Rough figures, taken from calculations and perturbed at random.

The approximate HSE06 result for the energy to transfer the dopant from the InP interior to the interface of Se incorporated on As or P sites at the In0.5Al0.5As/InP(001) heterojunction interface (1.43×10¹⁴ cm⁻²) is -0.03 eV.
For the energy to transfer the dopant from the InP interior to the interface for Be in place of Al or In at the interface of In0.5Al0.5As on InP(001) (1.43×10¹⁴ per cm²), the approximate HSE06 value is -0.21 eV.
According to approximate HSE06, the energy to transfer the dopant from the Si0.5Ge0.5 interior to the interface for the Si0.5Ge0.5/Si(110) heterojunction with Pb on an interfacial Ge or Si site (1.19×10¹⁴ cm⁻²) (remark: the alloy is an ordered stand-in) equals -0.03 eV.
For reference, the approximate r²SCAN energy to transfer the dopant from the Si0.75Ge0.25 interior to the interface for substitutional Mg on Ge or Si sites at the Si/Si0.75Ge0.25(001) heterointerface (1.66×10¹⁴ cm⁻²) (remark: the alloy is an ordered stand-in) is -0.1 eV.
In the approximate HSE06 description of Bi incorporated on As or P sites at the In0.5Ga0.5As/InP(001) heterojunction interface (1.43×10¹⁴ cm⁻²), the energy to transfer the dopant from the InP interior to the interface is about -0.06 eV.
Using approximate r²SCAN, we find that the solute segregation energy ΔE_seg referenced to a bulk-like site in Si for the Si0.75Ge0.25/Si(110) heterojunction with Bi on an interfacial Ge or Si site (1.19×10¹⁴ cm⁻²) (remark: the alloy is an ordered stand-in) is 0.01 eV.
For reference, the approximate r²SCAN energy to transfer the dopant from the Si0.75Ge0.25 interior to the interface for Cl in an interfacial interstitial site of the Si0.75Ge0.25/Si(001) heterostructure (0.84×10¹⁴ cm⁻²) (remark: the alloy is an ordered stand-in) is about 0.1 eV.
Approximate r²SCAN puts the solute segregation energy ΔE_seg referenced to a bulk-like site in Ge for GaAs on Ge(001) with Sn incorporated on Ge sites at the interface (1.55×10¹⁴ cm⁻²) at about -0.22 eV.
[approximate r²SCAN] The energy to transfer the dopant from the GaN interior to the interface for Sb replacing N at the interface between AlN and the GaN(0001) substrate (0.71×10¹⁴ cm⁻²) is about 0.01 eV.
